Calculated results with some random noise added

| crystal | system | theory | remark | result |
|---|---|---|---|---|
| monoclinic HfO2 | interstitial Li with a single C atom replacing O as its nearest neighbour | approximate HSE06 | the host may rearrange around C_O–Li_i(+7); C_O–Li_i(+7) may not be converged; C_O–Li_i(+5) may not be converged | transition level above valence band (+7/+5) 1.57 eV |
| corundum (Al2O3) | complex of a Si_Al substitution and a Ti_Al substitution | approximate HSE06 | - | transition level above valence band (-1/-2) 7 eV |